ML estimates for real and hypothetical materials (not calculations)

ML-r²SCAN+rVV10 shifted to the HSE06 gap predicts that Cs2PaAlS6 in Fm-3m has a refractive index at 589 nm of 2.98.

ML-r²SCAN shifted to the HSE06 gap+SOC gives Mo7RuSe16 in P1 a refractive index at 589 nm of 4.02.